# Properties predicted by machine learning for materials that may not exist (not calculations)

When trigonal TeS2 (P-3m1, No. 164) is calculated with ML-HSE06+D3, the formation energy per atom is 0.1 eV/atom. When In2AsSe4 (P4/nnc) is calculated with ML-r2SCAN+rVV10, the CBM effective mass is 0.4 m_e. When a dilute Zr solute in V (Im-3m) is calculated with ML-DFT-r2SCAN, the dissolution energy from the elemental solute is 1.2 eV. When the (110) tetragonal Ni5Sc3 surface (P4/mmm, No. 123) is calculated with ML-DFT-PBEsol, the WF is 3.9 eV.